Output of a DFT surrogate for known or invented materials

compound  method  remark  electron barrier [eV]
amorphous Ge0.6Sr0.4O1.6/4H-SiC heterojunction  ML-r2SCAN with hybrid band edges  a learned potential made the glass; this method failed a lab check  0.09
amorphous Al0.8Nb0.2O1.7/4H-SiC heterojunction  ML-r2SCAN with hybrid band edges  a learned potential made the glass; this method failed a lab check  0.44
amorphous La0.8Ba0.2O1.4/4H-SiC heterojunction  ML-r2SCAN with hybrid band edges  a learned potential made the glass; this method failed a lab check  -0.12
amorphous Lu2Zr2O7/Ge heterojunction  ML-r2SCAN with hybrid band edges  a learned potential made the glass; this method failed a lab check  2.61